- Mo2Be3Mg2N8 (space group P4/mmm): ML-DFT-r2SCAN formation energy per atom -0.67 eV atom⁻¹
- ZnPd3Sb8 (space group R-3): ML-DFT-r2SCAN formation energy per atom -0.23 eV atom⁻¹
- PdCo2CuO6 (space group P-31m): ML-r²SCAN+rVV10 formation energy per atom -0.90 eV atom⁻¹
- C10H8Br2HgN2S2 (space group C2/c): ML-r²SCAN+rVV10 formation energy per atom -0.03 eV atom⁻¹
- InBiMo5O18 (space group C2): ML-r²SCAN+rVV10 formation energy per atom -1.98 eV atom⁻¹
- Rh4RuPt3 (space group Amm2): ML-DFT-r2SCAN formation energy per atom -0.01 eV atom⁻¹
- Y6In3Co2SiGe6Te6 (space group C2): ML-r²SCAN+rVV10 formation energy per atom -0.83 eV atom⁻¹
- SnBiLaSr (space group F-43m): ML-DFT-r2SCAN formation energy per atom -0.91 eV atom⁻¹
- Ru2Lu2O7 (space group Fd-3m): ML-DFT-r2SCAN formation energy per atom -2.47 eV atom⁻¹
- La2B2As (space group P-6m2): ML-DFT-r2SCAN formation energy per atom -0.90 eV atom⁻¹
- Th5Pt6Zr (space group Cmmm): ML-DFT-r2SCAN formation energy per atom -1.18 eV atom⁻¹
- Zn3Mg2Th3Ba4Te10Se5 (space group P-1): ML-r²SCAN+rVV10 formation energy per atom -1.54 eV atom⁻¹
- HfGa24Ge5O48 (space group P2/m): ML-DFT-r2SCAN formation energy per atom -2.09 eV atom⁻¹
- Co9ZrLu2 (space group R-3m): ML-DFT-r2SCAN formation energy per atom -0.15 eV atom⁻¹
- Nb3Pd2Se2S4 (space group R3m): ML-DFT-r2SCAN formation energy per atom -0.95 eV atom⁻¹
- Al2Zr3Si (space group Cmcm): ML-r²SCAN+rVV10 formation energy per atom -0.67 eV atom⁻¹